Estimates for ideal, clean interfaces

compound, theory, remark, result
zinc (0001) on top of Li-terminated lithium aluminate (101) (γ-LiAlO2 structure), ML-r2SCAN+rVV10, this method failed a lab check: a work of adhesion's change between two substrates, work of interfacial separation per unit area 0.6 J m⁻²
sodium oxide (111) with a platinum ditelluride (0001) overlayer, ML-r2SCAN+rVV10, this method failed a lab check: work of separation, interface separation energy 0.4 J m⁻²
Fm-3m K2Pt(110) on F-43m ZnS(110), ML-r2SCAN+rVV10, -, interface separation energy 0.8 J m⁻²
copper tantalum sulfide (110) with a Cu3VS4 (110) overlayer, ML-r2SCAN+rVV10, -, interface separation energy 1.5 J m⁻²
chromium tetraboride (100) with a Zr3Ge (100) overlayer, ML-r2SCAN+rVV10, -, interface separation energy 5.4 J m⁻²
PbTi3O7 (101) with a strontium nitride bromide (0001) overlayer, ML-r2SCAN+rVV10, -, interface separation energy 0.8 J m⁻²
iron (100) with a trinickel diselenide (01-12) overlayer, ML-r2SCAN+rVV10, -, interface separation energy 2.4 J m⁻²
Mo3Al2C (100) with a titanium nitride (100) overlayer, ML-r2SCAN+rVV10, -, interface separation energy 3 J m⁻²